Surrogate-model predictions

- rock-salt GdSb(100) on hexagonal WS2(0001): ML-r²SCAN+rVV10 (remark: this method failed a lab check: work of separation) W_sep 0.88 J/m^2
- tetragonal MoO2(101) on trigonal SrGeTeO6(0001): ML-r²SCAN+rVV10 (remark: this method failed a lab check: work of separation) W_sep 0.63 J/m^2